# Output of a DFT surrogate for known or invented materials

ML-r²SCAN+rVV10 run on C2H7Ta4O5TlZn (P21/c) finished: estimated min. direct gap = 2.2 eV
ML-r2SCAN run on BeB12N2 (R-3m) finished: estimated min. direct gap = 2.0 eV
ML-r²SCAN+U run on Sr2ZnPtO4 (P2_1/c) finished: estimated min. direct gap = 2.0 eV
ML-HSE06 run on BaReV2O8 (P1) finished: estimated min. direct gap = 2.0 eV
ML-r2SCAN run on Ba6Sr6Be3Si2O19 (P-1) finished: estimated min. direct gap = 4.3 eV
ML-HSE06 run on Ag(C6H6)(ClO4) (Cmcm) finished: estimated min. direct gap = 4.3 eV
ML-HSE06 run on C8H10Br2Cl4N6O2Pd (P-1) finished: estimated min. direct gap = 3.4 eV
ML-r²SCANh run on MnZn3Sb8O24 (Cmmm) finished: estimated min. direct gap = 1.1 eV
ML-r2SCAN run on AgMg(SO3)2 (C2/m) finished: estimated min. direct gap = 1.3 eV
ML-r²SCAN+rVV10 run on ordered Cs0.5K0.5AlCl4 (R-3) finished: estimated min. direct gap = 6.3 eV
ML-HSE06 run on YMnCdAgHgTe5 (Imm2) finished: estimated min. direct gap = 1.4 eV
ML-r²SCAN+rVV10 run on Bi2AgScSe5 (Cmc2_1) finished: estimated min. direct gap = 1.1 eV